Values estimated by a neural network for materials that may not exist (not first-principles results):

[ML-RPBE] Mg2ZnTe3 (Pnnm), (210) surface: adsorption energy of Cl by RPBE = -0.03 eV
[ML-r2SCAN+rVV10] K2Zn3TeSe2O (C2): mean lattice thermal conductivity with one isotope of each element at 300 K by the Boltzmann equation in r2SCAN = 1.31 W/(m K)
[ML-r²SCAN] CaSc7Y4 (R3m, #160): predicted band gap = 0.00 eV
[ML-HSE] (001)-oriented AgGaSiO4 surface (P4/mmm, #123), from the bulk band edges: ionization energy = 6.19 eV